Estimated by a model fitted to DFT

Calculations on the B_Ga-Te_N pair in wurtzite GaN with surrogate HSE06 yield a binding energy (positive if they attract) (Fermi level at the conduction band's bottom) of 1.21 eV.

With ML-estimated HSE06, we obtain for N substituting for O adjacent to Sn substituting for Hf in monoclinic HfO2 (space group P21/c) a binding energy (positive if they attract) (Fermi level at the host's own trapped hole's level) of 0.23 eV.

With ML-HSE06, we obtain for Al on Si's site next to Sn on Si's site in β-Si3N4 a binding energy for all-neutral constituents of 0 eV.

Calculations on a nearest-neighbor pair of Sc on the Ga site and Cl in place of one O atom in β-Ga2O3 (space group C2/m) with ML-predicted HSE06 yield a fixed-charge binding energy for Cl_O(+1) + Sc_Ga(0) → Cl_O–Sc_Ga(+1) of -0.13 eV.

Calculations on Au occupying one C site and one B atom in place of a host Si atom on neighbouring sites in 4H-SiC with ML-HSE06 yield a E_B (neutral) of 2.79 eV.

With ML-predicted HSE06, we obtain for the nearest-neighbour configuration of the Re_Al substitutional defect and a vacant N site in w-AlN a binding energy (positive if they attract) (Re_Al(0) + v_N(+1) → Re_Al–v_N(+1)) of 1.39 eV.

Calculations on Sb occupying one Si site and Cl substituting for Si on neighbouring sites in diamond cubic Si (space group Fd-3m) with ML-HSE06 yield a binding energy evaluated at the valence band's top of -0.35 eV.

Calculations on interstitial Mn beside Ca on the Hf site in HfZrO4 (space group Pc) (an ordered alloy) with surrogate HSE06 yield a binding energy at E_F = the conduction band's bottom of -0.2 eV.

Calculations on the 1NN complex of the Y_Si substitutional defect with an interstitial Na atom in α-quartz SiO2 with ML-estimated HSE06 yield an energy released by the reaction Y_Si(-1) + Na_i(-1) → Y_Si–Na_i(-2) of 0.2 eV.

Calculations on Nb on Zr's site next to Sb on Zr's site in m-ZrO2 with ML-HSE06 yield a charge-conserving binding energy for Nb_Zr(+1) + Sb_Zr(+1) → Nb_Zr–Sb_Zr(+2) of -0.05 eV.

Calculations on N substituting for S next to a single Zn atom replacing Mo in bulk 2H-MoS2 with surrogate HSE06 yield a binding energy (positive if they attract) (N_S(0) + Zn_Mo(-1) → N_S–Zn_Mo(-1)) of 0.41 eV.